Calculated results with some random noise added

Calculations on the Al_Ga-Fe_Ga pair in wurtzite GaN (P63mc) with approximate HSE06 yield a binding energy with the Fermi level at the valence band's top of 0.14 eV. Calculations on one B atom in place of a host C atom paired with a vacancy on the C sublattice at nearest-neighbour distance in 4H-SiC with approximate HSE06 yield a binding energy in the neutral charge state of 1.42 eV. With approximate HSE06, we obtain for a vacancy of Hf next to interstitial H in HfZrO4 (Pc) (an ordered alloy) (remark: v_Hf–H_i(-5) may not be converged; v_Hf can rearrange into a lower defect) an equilibrium binding energy at the conduction band's bottom of 0.19 eV. With approximate HSE06, we obtain for substitutional P on the Si sublattice paired with a H atom at an interstitial site in diamond cubic Si (Fd-3m) a binding energy (positive if they attract) (Fermi level at the conduction band's bottom) of 0.95 eV. Calculations on a single Ca atom replacing Zr and the Nb_Zr substitutional defect on neighbouring sites in monoclinic ZrO2 with approximate HSE06 (remark: the host may rearrange around Ca_Zr(0)) yield a binding energy (positive if they attract) (between neutral defects) of 2.6 eV. With approximate HSE06, we obtain for N at an O site paired with interstitial Cu in alpha-quartz SiO2 a binding energy for E_F pinned at mid-gap of 2.21 eV. With approximate HSE06, we obtain for C replacing a Ge atom paired with a V_Ge vacancy in germanium a binding energy (positive if they attract) (C_Ge(0) + v_Ge(-2) → C_Ge–v_Ge(-2)) of 0.13 eV. With approximate HSE06, we obtain for Hf on Al's site next to Mg on Al's site in α-Al2O3 a stabilization energy of the pair in Hf_Al(+1) + Mg_Al(-1) → Hf_Al–Mg_Al(0) of 0.3 eV.